Estimates for ideal, clean interfaces

- film of Ni$_3$P(101) on Ta$_3$B$_2$(110): ML-estimated r2SCAN+rVV10 work of separation 4.78 J/m²
- film of FeCo(110) on Os(10-10): ML-estimated r2SCAN+rVV10 work of separation 5 J/m²
- film of Sm$_2$O$_2$S(0001) on Y$_2$Si$_2$O$_7$(110): ML-estimated r2SCAN+rVV10 work of separation 1.75 J/m²
- Pnnm In4Te3(010) on Pm-3m RbHgF3(110): ML-estimated r2SCAN+rVV10 work of separation 0.66 J/m²
- Pnma IrSi(101) on Pmmn Cu3Al(001): ML-estimated r2SCAN+rVV10 work of separation 3.18 J/m²
- film of Ir$_2$P(111) on TiSe(10-10): ML-estimated r2SCAN+rVV10 work of separation 2.33 J/m²
- film of V$_8$N(110) on TbHg(110): ML-estimated r2SCAN+rVV10 work of separation 3.13 J/m²
- P63/mmc BaAgSb(10-10) on Ama2 Sr2SnS4(010): ML-estimated r2SCAN+rVV10 work of separation 0.93 J/m²
- R-3c LaCuO3(11-20) on Fm-3m GeTe(100): ML-estimated r2SCAN+rVV10 (remark: this method failed a lab check: work of separation) work of separation 1.73 J/m²
- film of trigonal La$_2$O$_3$(01-11) on RbTmS$_2$(0001): ML-estimated r2SCAN+rVV10 work of separation 0.28 J/m²
- film of Al(111) on Hf(10-10): ML-estimated r2SCAN+rVV10 work of separation 3.22 J/m²
- film of Ba$_2$ZrO$_4$(001) on Ba$_2$PbO$_4$(001): ML-estimated r2SCAN+rVV10 work of separation 1.58 J/m²